Estimated by a model fitted to DFT

ML-r²SCAN+rVV10 gives Pnma PdSi(011) on Pm-3m TbZn(100) a work of interfacial separation of 3.3 J/m2.
ML-r²SCAN+rVV10 predicts that Ti3AlC2(0001) on YAlO3(110) (remark: this method failed a lab check: work of separation) has a work of interfacial separation of 2.5 J/m2.